A fitted model's guesses (not calculations).

When an In₀.₅Al₀.₀₆₂₅Ga₀.₄₃₇₅As/GaAsSb (Sb content 37.5%) heterostructure grown on InP(001) is calculated with ML-HSE06 + spin-orbit coupling, the predicted second layer's gap is 0.64 eV.
We ran ML-HSE06 + spin-orbit coupling on In0.25Ga0.75As/In0.375Ga0.625As on GaAs(110) and found that its predicted second layer's gap is 0.8 eV.
We ran ML-HSE06 + spin-orbit coupling on an In₀.₅₆₂₅Al₀.₁₈₇₅Ga₀.₂₅As₀.₅P₀.₅/AlAsSb (Sb content 50%) heterostructure grown on InAs(001) and found that its predicted second layer's gap is 1.4 eV.
When an InGaP (In content 31.25%)/InGaAs (In content 18.75%) heterostructure grown on GaAs(001) is calculated with ML-HSE06 + spin-orbit coupling, the predicted second layer's gap is 1.0 eV.
When a ZnSSe (Se content 75%)/Zn₀.₃₇₅Mg₀.₆₂₅S₀.₁₈₇₅Se₀.₈₁₂₅ heterostructure grown on GaAs(001) is calculated with ML-HSE06 + spin-orbit coupling, the predicted second layer's gap is 3.0 eV.
We ran ML-HSE06 + spin-orbit coupling on an InAsP (P content 75%)/AlInSb (Al content 81.25%) heterostructure grown on InSb(001) and found that its predicted second layer's gap is 0.8 eV.
When In0.8125Ga0.1875As/In0.1875Ga0.8125As0.25P0.75 on In0.6875Ga0.3125P(001) is calculated with ML-HSE06 + spin-orbit coupling, the predicted second layer's gap is 1.5 eV.
When a Cd₀.₉₃₇₅Mg₀.₀₆₂₅Se₀.₅₆₂₅Te₀.₄₃₇₅/AlAsSb (Sb content 25%) heterostructure grown on CdS₀.₄₃₇₅Te₀.₅₆₂₅(001) is calculated with ML-HSE06 + spin-orbit coupling, the predicted second layer's gap is 1.0 eV.
We ran ML-HSE06 + spin-orbit coupling on an In₀.₁₂₅Al₀.₀₆₂₅Ga₀.₈₁₂₅As₀.₇₅Sb₀.₂₅/In₀.₅Al₀.₀₆₂₅Ga₀.₄₃₇₅As₀.₁₈₇₅P₀.₈₁₂₅ heterostructure grown on InAs₀.₂₅P₀.₇₅(001) and found that its predicted second layer's gap is 1.2 eV.
When a GaSb/In₀.₇₅Al₀.₂₅P₀.₃₁₂₅Sb₀.₆₈₇₅ heterostructure grown on GaSb(001) is calculated with ML-HSE06 + spin-orbit coupling, the predicted second layer's gap is 0.7 eV.
When a MgZnO (Mg content 12.5%)/GaN heterostructure grown on Mg₀.₃₁₂₅Zn₀.₆₈₇₅O(10−10) is calculated with ML-HSE06 + spin-orbit coupling, the predicted second layer's gap is 2.9 eV.
We ran ML-HSE06 + spin-orbit coupling on GaP/GaAs0.5625P0.4375 on GaAs0.3125P0.6875(110) and found that its predicted second layer's gap is 1.9 eV.
When Al0.125Ga0.875As0.5P0.5/Al0.8125Ga0.1875As0.125P0.875 on GaP(001) is calculated with ML-HSE06 + spin-orbit coupling, the predicted second layer's gap is 2.1 eV.
We ran ML-HSE06 + spin-orbit coupling on an InP/AlAs heterostructure grown on InAs₀.₉₃₇₅Sb₀.₀₆₂₅(001) and found that its predicted second layer's gap is 1.0 eV.
When an AlGaP (Al content 12.5%)/AlGaP (Al content 25%) heterostructure grown on In₀.₃₇₅Al₀.₆₂₅As(001) is calculated with ML-HSE06 + spin-orbit coupling, the predicted second layer's gap is 1.0 eV.
When an AlGaAs (Al content 18.75%)/GaAsP (P content 43.75%) heterostructure grown on InP(110) is calculated with ML-HSE06 + spin-orbit coupling, the predicted second layer's gap is 0.7 eV.
When an AlGaAs (Al content 31.25%)/GaAsSb (Sb content 12.5%) heterostructure grown on GaAs(001) is calculated with ML-HSE06 + spin-orbit coupling, the predicted second layer's gap is 1.0 eV.
We ran ML-HSE06 + spin-orbit coupling on an In₀.₃₁₂₅Ga₀.₆₈₇₅P₀.₁₈₇₅Sb₀.₈₁₂₅/Al₀.₁₂₅Ga₀.₈₇₅As₀.₁₈₇₅Sb₀.₈₁₂₅ heterostructure grown on MgS₀.₅Te₀.₅(110) and found that its predicted second layer's gap is 0.62 eV.
When CdS0.0625Te0.9375/Cd0.0625Mg0.9375Se0.375Te0.625 on Zn0.375Cd0.625Te(001) is calculated with ML-HSE06 + spin-orbit coupling, the predicted second layer's gap is 2.7 eV.
When Ge/In0.25Ga0.75As on Si0.8125Ge0.1875(110) is calculated with ML-HSE06 + spin-orbit coupling, the predicted second layer's gap is 0.7 eV.
When a GaPSb (Sb content 25%)/AlGaAs (Al content 62.5%) heterostructure grown on InP(001) is calculated with ML-HSE06 + spin-orbit coupling, the predicted second layer's gap is 1.5 eV.
We ran ML-HSE06 + spin-orbit coupling on AlSb/InAs0.375P0.625 on GaSb(001) and found that its predicted second layer's gap is 0.64 eV.
We ran ML-HSE06 + spin-orbit coupling on a GaAs/Al₀.₇₅Ga₀.₂₅As₀.₉₃₇₅Sb₀.₀₆₂₅ heterostructure grown on GaAs(001) and found that its predicted second layer's gap is 1.8 eV.
When an InAlP (In content 31.25%)/GaAsP (P content 75%) heterostructure grown on GaAs(001) is calculated with ML-HSE06 + spin-orbit coupling, the predicted second layer's gap is 1.6 eV.
We ran ML-HSE06 + spin-orbit coupling on an Al₀.₁₈₇₅Ga₀.₈₁₂₅As₀.₂₅P₀.₇₅/GaAsSb (Sb content 93.75%) heterostructure grown on GaAs₀.₂₅Sb₀.₇₅(001) and found that its predicted second layer's gap is 0.64 eV.
We ran ML-HSE06 + spin-orbit coupling on an AlGaP (Al content 68.75%)/AlAsP (P content 93.75%) heterostructure grown on GaP(001) and found that its predicted second layer's gap is 2.1 eV.
When a SiGe (Ge content 90.625%)/Zn₀.₈₇₅Mg₀.₁₂₅S₀.₃₇₅Se₀.₆₂₅ heterostructure grown on GaAs(001) is calculated with ML-HSE06 + spin-orbit coupling, the predicted second layer's gap is 2.6 eV.
We ran ML-HSE06 + spin-orbit coupling on an InGaSb (In content 25%)/GeSn (Sn content 9.375%) heterostructure grown on InP(001) and found that its predicted second layer's gap is 0.19 eV.
We ran ML-HSE06 + spin-orbit coupling on an InSb/Hg₀.₄₃₇₅Cd₀.₅₆₂₅S₀.₃₇₅Te₀.₆₂₅ heterostructure grown on CdTe(001) and found that its predicted second layer's gap is 0.40 eV.
We ran ML-HSE06 + spin-orbit coupling on a Cd₀.₂₅Mg₀.₇₅Se₀.₆₈₇₅Te₀.₃₁₂₅/HgMgSe (Hg content 25%) heterostructure grown on GaP₀.₂₅Sb₀.₇₅(110) and found that its predicted second layer's gap is 2.2 eV.
When an InGaAs (In content 43.75%)/SiGe (Ge content 56.25%) heterostructure grown on Si₀.₅Ge₀.₅(001) is calculated with ML-HSE06 + spin-orbit coupling, the predicted second layer's gap is 1.0 eV.
When an InGaSb (In content 31.25%)/AlGaSb (Al content 75%) heterostructure grown on GaAs₀.₁₂₅Sb₀.₈₇₅(110) is calculated with ML-HSE06 + spin-orbit coupling, the predicted second layer's gap is 1.2 eV.